ML-r2SCAN with HSE06 band edges gives Cd2SeTe(001) covered by V2C (remark: this method failed a lab check) a Schottky barrier to the conduction band of -0.1 eV.

ML-DFT-r2SCAN predicts that an amorphous SiO2/HfO2 stack with an oxide layer whose cations are 75% lutetium and 25% phosphorus (remark: a learned potential made the glass; this method failed a lab check; the HfO2 is largely crystalline) has a ΔVt of -0.25 V.